Rough figures, taken from calculations and perturbed at random.

Method: approximate DFT (r2SCAN); property: three-dimensional migration energy; structure: C migration by the interstitial mechanism in Ta (Im-3m, bcc); value: about 1.9 eV.
Property: migration barrier along [0 0 1]; system: Ru migration by the interstitial mechanism in HfSiO4 (I41/amd, zircon-type, charge +1, unpaired electrons: 1) (remark: If the spin changes on the way, to 3 unpaired electrons, the barrier in r2SCAN could be as low as 1.05 eV; If the spin changes on the way, to 3 unpaired electrons, the barrier in HSE06 could be as low as 1.08 eV); approximate hybrid DFT (HSE06) value: 1.2 eV.
Going by approximate hybrid DFT (HSE06), the three-dimensional migration energy for Te migration by the vacancy mechanism in SiC (F-43m, 3C, on Si's site, paired with a vacancy of Si, charge +1, unpaired electrons: 1) should be about 6.63 eV.
In the approximate hybrid DFT (HSE06) description of diffusion of the Zr_In-V_In complex in cubic InP (F-43m, zinc-blende, doubly negative), the three-dimensional migration energy is about 1.6 eV.
In the case of diffusion of interstitial molybdenum in cubic AlAs (F-43m, zinc-blende, net charge 0) (remark: At the highest saddle the closed shell isn't the lowest electronic state; If the spin changes on the way, to 4 unpaired electrons, the barrier in r2SCAN could be as low as 2.25 eV; If the spin changes on the way, to 4 unpaired electrons, the barrier in HSE06 could be as low as 2.22 eV; If the spin changes on the way, to 2 unpaired electrons, the barrier in r2SCAN in the smaller cell could be as low as 2.72 eV), the three-dimensional migration energy from approximate hybrid DFT (HSE06) is 3.39 eV.
The value we adopt for the approximate hybrid DFT (HSE06) ΔEm for migration in the (0 0 1) plane of diffusion of interstitial germanium in hexagonal WSe2 (P63/mmc, bulk 2H, net charge 0, unpaired electrons: 2) (remark: r2SCAN's barrier changed by -0.14 eV from the smaller supercell to the larger, so it may not be converged in the cell's size; If the spin changes on the way, to 0 unpaired electrons, the barrier in r2SCAN could be as low as 0.63 eV; If the spin changes on the way, to 0 unpaired electrons, the barrier in HSE06 could be as low as 0.56 eV) is 0.05 eV.
If approximate hybrid DFT (HSE06) is used for diffusion of interstitial manganese in monoclinic ZrO2 (P21/c, monoclinic, triply positive, unpaired electrons: 4), the resulting migration barrier along [1 0 1] is about 2.4 eV.
Approximate hybrid DFT (HSE06) three-dimensional migration energy for diffusion of interstitial indium in cubic C (Fd-3m, diamond-cubic, singly positive) (remark: In r2SCAN a form with the displaced host atom further from the guest, or the host further rearranged, lies up to 0.6 eV below the lowest compact form; At the highest saddle the closed shell isn't the lowest electronic state; If the spin changes on the way, to 2 unpaired electrons, the barrier in r2SCAN could be as low as 4.68 eV; If the spin changes on the way, to 2 unpaired electrons, the barrier in HSE06 could be as low as 4.81 eV): about 4.5 eV.
The approximate DFT (r2SCAN) result for the ΔEm for migration in the (0 0 1) plane of Ti migration by the interstitial mechanism in GaN (P63mc, wurtzite, charge +3, unpaired electrons: 1) is 2.02 eV.
For a system consisting of Ni migration by the interstitial mechanism in ZnSe (F-43m, zinc-blende, charge 0), the approximate hybrid DFT (HSE06) three-dimensional migration energy is about 0.23 eV.
When Fe migration by the interstitial mechanism in GeO2 (P3121, α-quartz, charge +3, unpaired electrons: 5) is treated with approximate DFT (r2SCAN), the migration barrier along [0 0 1] is 0.66 eV.
For diffusion of interstitial oxygen in orthorhombic YF3 (Pnma, orthorhombic, doubly negative), the ΔEm for migration in the (1 0 0) plane expected from approximate DFT (r2SCAN) is 0.46 eV.
What does approximate DFT (r2SCAN) give for the three-dimensional migration energy of Ta migration by the vacancy mechanism in ZrN (Fm-3m, rock-salt, on Zr's site, paired with a vacancy of Zr)? 4.60 eV.
The ΔEm for migration in the (0 0 1) plane for diffusion of interstitial fluorine in tetragonal SnO (P4/nmm, tetragonal, singly negative), according to approximate hybrid DFT (HSE06), is about 0.16 eV.
